According to ML-r²SCAN+rVV10, Bi₄MnTeS₂ (P2/m, no. 10) has a plasma frequency ω_p of 3.7 eV.

According to ML-DFT (r2SCAN), the (100) surface of FeGa₄ (Im-3m, no. 229) has a vacuum work function of 4.1 eV.

According to ML-r²SCAN+rVV10, monolayer PtTe2 on NiSi2(111) has an unrelaxed interfacial cleavage energy of 0.8 J m-2.

At the ML-DFT (r2SCAN) level, PtIn₃ (P4₂/mnm, no. 136) shows a bulk resistivity at room temperature of 36 uOhm cm.

According to ML-DFT (r2SCAN), a neutral vacant oxygen site (Va_O) in Pd₅Ga₄O₁₆ (P222₁, no. 17) (O-rich regime) has a formation energy of 1.7 eV.

According to ML-DFT (r2SCAN), Gd₂Zr₃As₄S₂₁O₆ (C2/c, no. 15) has a hole effective mass m_h* of 5 m_e.

According to ML-r²SCAN+rVV10, LiGaI₃ (P2₁/m, no. 11) has a hole effective mass m_h* of 1.9 m_e.

At the ML-hybrid DFT (HSE06) level, phosphorus substituting for carbon (P_C) in Sc₄C₃ (I-43d, no. 220) (remark: further charges may be stable) shows a (0/+1) CTL above the VBM of 1.0 eV.

According to ML-r²SCAN+D3, melt-quenched amorphous Ga₀.₁Ge₀.₁₄Sb₀.₂₄Se₀.₅₂ (remark: a learned potential made the glass) has a formation energy of -0.2 eV per atom.

At the ML-DFT (r2SCAN) level, Sr₁₇S₂₄ (I-4, no. 82) shows a ΔE_f of -2.0 eV per atom.

At the ML-DFT (r2SCAN) level, a dilute Zr solute in Au (Fm-3m) shows an enthalpy of solution from the pure element of -1.8 eV.

According to ML-r²SCAN+U, Cs3CuO3 (P21/c) has a hole effective mass m_h* of 11 m_e.

At the ML-r²SCAN+rVV10 with HSE06 band edges level, monolayer MoSSe (Se side down) in contact with NiTe₂ (remark: this method failed a lab check) shows a barrier height Φ_Bn of 1.0 eV.

According to ML-DFT (r2SCAN), Sc₄HfIr₅ (P4/mmm, no. 123) has a ΔE_f of -1.1 eV per atom.

At the ML-HSE06 + SOC level, the junction between GaAs₁₋ₓPₓ (x = 0.1875) and InₓGa₁₋ₓAs (x = 0.5) on a (001) InAs₀.₀₆₂₅P₀.₉₃₇₅ substrate (remark: this method failed a lab check) shows a CBM of In₀.₅Ga₀.₅As relative to GaAs₀.₈₁₂₅P₀.₁₈₇₅ of -0.3 eV.

At the ML-DFT (r2SCAN) level, a-Fe₀.₆₈Al₀.₂₅W₀.₀₇ (remark: a learned potential made the glass) shows a formation energy of 0.0 eV per atom.